Predictions of a model fitted to DFT for materials that may not exist:

ML-r2SCANh gives KSb(PO4)2 (R-3) a static permittivity of 6.8.
ML-r²SCAN predicts that Ir5Zn6 (Immm) has a plasma frequency of 4.91 eV.
ML-HSE06+SOC predicts that the Al0.5625Ga0.4375As0.75P0.25/GaP0.5Sb0.5 heterojunction, coherently strained to (001)-oriented GaAs (remark: this method failed a lab check) has a hole barrier from the first layer into the second of -0.83 eV.
ML-r²SCAN predicts that Na2Li2TeSe4 (C2/m) has an energy of formation of -0.91 eV/atom.
ML-r²SCAN gives the (100) surface of BiHf2MoO6 (Amm2) a work function of 4.01 eV.
ML-r2SCAN+rVV10 gives HfCaS2 (R-3m) a predicted band gap of 0.00 eV.
ML-r2SCAN+rVV10 gives LiSbN2 (C2/c) an energy of formation of -0.13 eV/atom.
ML-r²SCAN gives Ca5SnS6 (C2/m) (remark: without LO-TO splitting) a top optical phonon of 275 cm-1.
ML-HSE06 gives As substituting for Sn (As_Sn) in ZnIn2SnP4 (I-42m) (remark: further charges may be stable) a transition level above valence band (+1/0) of 1.20 eV.
ML-r2SCAN+U gives Cu2Be4O5 (C2) a mean electron mass of 0.82 m_e.
ML-r2SCAN+rVV10 with HSE06 band edges predicts that the Cs vacancy (V_Cs) in Cs3YSb2 (Ibam) (optimal growth conditions for forming the defect) (remark: further charges may be stable) has a formation energy with Fermi level in mid gap of 0.46 eV.
ML-HSE06 gives C11H19NO (P-1) a predicted band gap of 5.15 eV.